Estimates for ideal, clean interfaces

Task: estimate the ML-predicted r²SCAN+rVV10 result for Pm-3m YPd$_3$(100) grown on Pcca BiGaO$_3$(010) (remark: this method failed a lab check: work of separation).
Answer: work of separation 1.34 J/m²

Task: estimate the ML-predicted r²SCAN+rVV10 result for Fm-3m ZrC(100) grown on Fm-3m Co(111).
Answer: work of separation 2.98 J/m²

Q: What does ML-predicted r²SCAN+rVV10 give for R-3m CsICl$_2$(10-11) grown on F-43m ZnTe(110)?
A: The work of separation is 0.53 J/m².

Q: What does ML-predicted r²SCAN+rVV10 give for Im-3m Ta(100) grown on Pna2$_1$ CdP$_2$(010) (remark: this method failed a lab check: work of separation)?
A: The work of separation is 3.41 J/m².

Q: What does ML-predicted r²SCAN+rVV10 give for I4/mmm MoSi2(001) on P-421c Pd4S(001)?
A: The work of separation is 4.53 J/m².

Q: What does ML-predicted r²SCAN+rVV10 give for Cmcm CaAg(001) grown on P-3m1 Ge$_2$Sb$_2$Te$_5$(0001) (remark: this method failed a lab check: work of separation)?
A: The work of separation is 1.45 J/m².

Task: estimate the ML-predicted r²SCAN+rVV10 result for R3c BiAlO$_3$(11-20) grown on Fm-3m RbI(110).
Answer: work of separation 0.6 J/m²

Task: estimate the ML-predicted r²SCAN+rVV10 result for V(110) on Bi2O3(−101) (bismite structure) (remark: this method failed a lab check: a work of adhesion's change between two substrates).
Answer: work of separation 3.16 J/m²

Task: estimate the ML-predicted r²SCAN+rVV10 result for I-4 BPO$_4$(100) grown on Fm-3m Mg$_2$Ge(110).
Answer: work of separation 1 J/m²

Q: What does ML-predicted r²SCAN+rVV10 give for Pm-3m SrTl(110) grown on Fm-3m HfN(100)?
A: The work of separation is 1.26 J/m².

Task: estimate the ML-predicted r²SCAN+rVV10 result for I4/mmm Hf3Te2(001) on P-6m2 TaN(10-11).
Answer: work of separation 1.67 J/m²

Q: What does ML-predicted r²SCAN+rVV10 give for Pm-3m NiAl(110) on Pm-3m CoGa(110)?
A: The work of separation is 3.86 J/m².